Estimated by a model fitted to DFT

When the -1 state of interstitial Sb atoms in ZnTe (zinc-blende) is calculated with ML-r2SCAN, the migration barrier is 0.71 eV.